Calculated results with some random noise added

La2O3, 0 state of mobile interstitial Ge, hexagonal by approximate r2SCAN (remark: The lowest form's or the saddle's largest moves, in the smaller cell and then in HSE06, add up to over 0.8 Å, so HSE06's value is less sure) -> kinetic barrier to long-range diffusion (within the (0 0 1) plane) 0.44 eV
θ-Al2O3, Pd atom at an interstitial site in the 0 charge state by approximate r2SCAN -> long-range migration barrier (along [0 1 0]) 0.31 eV